All values below are estimates from a machine-learned model of what the named method would give, not calculations or measurements. Some random noise has been added.

For reference, the estimated HSE06 incremental interstitial binding energy for interstitial aluminum held at a complex of one vacancy and two S on adjoining lattice sites in silicon-I (remark: all defects neutral) is 3.9 eV.
For interstitial iron held at the N4V complex in diamond cubic Si (Fd-3m), the incremental binding energy (separate cluster and interstitial minus the combined complex, all neutral) at the estimated HSE06 level of theory is about 0.53 eV.
The entry for the complex formed by substitutional tellurium and substitutional bromine in Si records the estimated HSE06 pair binding energy (neutral pair from neutral constituents, isolated defects minus complex) as about 1.9 eV.
The short answer is that the estimated HSE06 association energy for neutral pair from neutral constituents (energy released on pairing) for a complex of a Ni substitutional on Si and a Zn substitutional on Si in zinc-blende Si₀.₅Ge₀.₅ (F4̄3m, #216, alloy with ordered site occupancy) is 0.62 eV.
At the estimated HSE06 level, the binding energy (positive if they attract) (between neutral defects) for a substitutional phosphorus atom complexed with a cobalt interstitial defect in diamond cubic elemental silicon (Fd3̄m, no. 227) is 0.7 eV.
Going by estimated HSE06, the capture energy (drop in energy on adding one neutral interstitial to the neutral cluster) for the complex formed when interstitial sodium joins a vacancy decorated with one B on adjacent substitutional sites in diamond cubic silicon (#227) should be 2.76 eV.
Q: What is the estimated HSE06 pair binding energy for neutral defects (energy cost of separating the pair) for C at an interstitial site adjacent to As on the Si site in zincblende SiGe (F-43m, ordered mixed crystal)? A: about 1.3 eV.
